{"compound": "Ac3LaY4B8O24", "space_group": "#8", "method": "ML-HSE", "predicted energy band gap [eV]": 6.6}
{"compound": "Zr2SnO6", "space_group": "P-31m", "method": "ML-HSE", "predicted energy band gap [eV]": 4.2}
{"compound": "C7H7CoNO6", "space_group": "#15", "method": "ML-HSE", "predicted energy band gap [eV]": 3.6}
{"compound": "Ni20H18FeO", "space_group": "#4", "method": "ML-HSE", "predicted energy band gap [eV]": 0.0}
{"compound": "Sr2PuHfO6", "space_group": "P-1", "method": "ML-HSE", "predicted energy band gap [eV]": 3.2}
{"compound": "BaPbZr2O6", "space_group": "Imm2", "method": "ML-DD-r²SCANH with spin-orbit coupling", "predicted energy band gap [eV]": 4.9}
{"compound": "C18H12Dy2O14", "space_group": "#2", "method": "ML-HSE", "remark": "4f levels left out", "predicted energy band gap [eV]": 4.5}
{"compound": "HfTiAuN (hafnium titanium gold nitride)", "space_group": "#164", "method": "ML-HSE", "predicted energy band gap [eV]": 0.0}
{"compound": "LaAuO3 (lanthanum gold oxide)", "space_group": "#12", "method": "ML-HSE", "predicted energy band gap [eV]": 3.2}
{"compound": "Y-Au-Cd compound Y2Au3Cd3", "space_group": "#160", "method": "ML-HSE", "predicted energy band gap [eV]": 0.0}
{"compound": "Ag(NO3)2·2H2O", "space_group": "#14", "method": "ML-HSE", "predicted energy band gap [eV]": 3.0}
{"compound": "Ca7Mg2VCrCoN10", "space_group": "#82", "method": "ML-HSE", "predicted energy band gap [eV]": 1.7}
{"compound": "KMn2HS2", "space_group": "#59", "method": "ML-HSE", "predicted energy band gap [eV]": 3.3}
{"compound": "LaYb12Dy3S24 (lanthanum ytterbium dysprosium sulfide)", "space_group": "#4", "method": "ML-HSE", "remark": "4f levels left out", "predicted energy band gap [eV]": 1.6}
{"compound": "Zr5Co7Ge10Te7O23", "space_group": "#143", "method": "ML-HSE", "predicted energy band gap [eV]": 1.1}
{"compound": "LiBIn2As2Se2", "space_group": "P-4m2", "method": "ML-HSE", "predicted energy band gap [eV]": 1.3}
{"compound": "C6H16F4N4Te", "space_group": "#14", "method": "ML-HSE", "predicted energy band gap [eV]": 4.6}
{"compound": "KLuMo2O8 (potassium lutetium molybdenum oxide)", "space_group": "#119", "method": "ML-HSE", "predicted energy band gap [eV]": 4.9}
{"compound": "ZrNb13N", "space_group": "I4cm", "method": "ML-HSE", "predicted energy band gap [eV]": 0.0}
{"compound": "KTl2InCl6", "space_group": "I4/m", "method": "ML-HSE", "predicted energy band gap [eV]": 4.6}
{"compound": "LaOTe2", "space_group": "#63", "method": "ML-HSE", "predicted energy band gap [eV]": 0.0}
{"compound": "Cs2SnH2F4", "space_group": "#139", "method": "ML-HSE", "predicted energy band gap [eV]": 5.6}
{"compound": "Si2Mo3Se2S8", "space_group": "#156", "method": "ML-GW (G₀W₀@r²SCAN)", "predicted energy band gap [eV]": 1.5}
{"compound": "Sr3ZrSe5", "space_group": "Fmmm", "method": "ML-DD-r²SCANH with spin-orbit coupling", "predicted energy band gap [eV]": 1.9}
{"compound": "NIrSb", "space_group": "#47", "method": "ML-HSE", "predicted energy band gap [eV]": 0.0}
{"compound": "Sr2Cr3O8 (strontium chromium oxide)", "space_group": "#2", "method": "ML-HSE", "predicted energy band gap [eV]": 2.1}
{"compound": "Sr3HgTe8 (strontium mercury telluride)", "space_group": "#148", "method": "ML-HSEsol", "predicted energy band gap [eV]": 1.1}
{"compound": "Lu4Mn4Tl4Te3Se9", "space_group": "#129", "method": "ML-HSE", "predicted energy band gap [eV]": 1.4}
{"compound": "Na2MgGa10O16F2", "space_group": "#156", "method": "ML-HSE", "predicted energy band gap [eV]": 4.2}
{"compound": "Rb2WSe4 (rubidium tungsten selenide)", "space_group": "#62", "method": "ML-HSE", "predicted energy band gap [eV]": 2.0}
{"compound": "Lu2Al3Ga3O12 (lutetium aluminum gallium oxide)", "space_group": "#2", "method": "ML-HSE", "predicted energy band gap [eV]": 5.7}
{"compound": "La3SrAlTe7 (lanthanum strontium aluminum telluride)", "space_group": "#173", "method": "ML-HSE", "predicted energy band gap [eV]": 2.0}